According to ML-r²SCAN with HSE06 band edges, CaAu<sub>5</sub> on O-terminated diamond(110) (remark: this method failed a lab check) has an electron barrier of 3.1 eV.
At the ML-r²SCAN with HSE06 band edges level, ScCu<sub>2</sub>Ga on AlN(10-10) (remark: this method failed a lab check) shows an electron barrier of 2.4 eV.
According to ML-r²SCAN with HSE06 band edges, Rh2Sb on H-terminated diamond(110) (remark: this method failed a lab check) has an electron barrier of 4.9 eV.
At the ML-r²SCAN with HSE06 band edges level, TiPt3 on 6H-SiC(0001) (remark: this method failed a lab check) shows an electron barrier of 1.6 eV.